Approximate values: calculated results with some random noise added.

If approximate r²SCAN (VASP, relaxed) is used for As for Si in plane 3 (site 1, with 4 Si as neighbours) at a contact of amorphous Co0.50Si0.50 on Si, sample 2, the resulting energy change on segregation from the bulk is about -0.87 eV.
For P for Si in plane 2 (site 4, with 1 Ni, 2 Ge and 2 Si as neighbours) at a contact of amorphous Ni0.50(Si,Ge)0.50 on Si0.5Ge0.5, sample 4, we find the approximate HSE06 (Ansatz, unrelaxed) energy change on segregation from the bulk to be about -0.95 eV.
For the energy change on segregation from the bulk of substitutional Sb on Ge site 5 of plane 4, with 3 Ge and 1 Si nearest neighbors, in wide sample 6 of an amorphous Ti₀.₅₀(Si,Ge)0.50 contact to Si₀.₅Ge₀.₅, approximate HSE06 with spin–orbit coupling yields -0.7 eV.
We consider Ga substituting for Si in plane 3 (site 3, 4 Si neighbors) at the a-Ni₀.₅₀Si₀.₅₀/Si interface, sample 4, for which the approximate HSE06 (VASP, unrelaxed) energy change on segregation from the bulk is about -0.02 eV.
Within the approximate HSE06 with spin–orbit coupling approximation, the energy change on segregation from the bulk for the P_Ge defect coordinated to 2 Ti and 3 Ge at site 3 in plane 1 of Ge/a-Ti₀.₅₀Ge₀.₅₀ junction sample 1 takes the value about -1.02 eV.
The energy change on segregation from the bulk that approximate r²SCAN (VASP, unrelaxed, spin orbit: False) assigns to the Sn_Si defect coordinated to 3 Ti and 3 Si at site 1 in plane 1 of Si/a-Ti₀.₅₀Si₀.₅₀ junction sample 11 is -0.4 eV.
What does approximate HSE06 with spin–orbit coupling give for the energy change on segregation from the bulk of the B impurity occupying Si site 8 in the amorphous Ti₀.₅₀Si₀.₅₀ contact film on Si (sample 1, neighbouring atoms: 7 Ti and 1 Si)? about -0.94 eV.
Approximate r²SCAN (VASP, relaxed, force limit: 0.01, spin orbit: False) energy change on segregation from the bulk for Sn for Si in plane 3 (site 1, with 4 Si as neighbours) at a contact of amorphous Mo0.33Si0.67 on Si, sample 3: about 0.35 eV.
System: Ga substituting for Si in plane 2 (site 3, 4 Si neighbors) at the a-Ni₀.₅₀Si₀.₅₀/Si interface, sample 4; functional: approximate HSE06 with spin–orbit coupling; energy change on segregation from the bulk: about -0.38 eV.
Estimated energy change on segregation from the bulk for P for Si in plane 4 (site 1, with 4 Si as neighbours) at a contact of amorphous Ti0.33Si0.67 on Si, sample 1 (approximate HSE06 with spin–orbit coupling): about -0.68 eV.
Within approximate HSE06 (VASP, unrelaxed), the energy change on segregation from the bulk for arsenic replacing silicon at site 1 (surrounded by 3 Ge and 1 Si) in atomic layer 1 of sample 15 of an amorphous Ti₀.₅₀(Si,Ge)0.50 contact on Si₀.₅Ge₀.₅ comes to -1.0 eV.
At the approximate r²SCAN (Ansatz, on VASP's structure, k points: 3) level, the energy change on segregation from the bulk for S for Ge in plane 1 (site 7, with 3 Ti, 2 Ge and 1 Si as neighbours) at a contact of amorphous Ti0.50(Si,Ge)0.50 on Si0.5Ge0.5, wide sample 3 is about -2.5 eV.
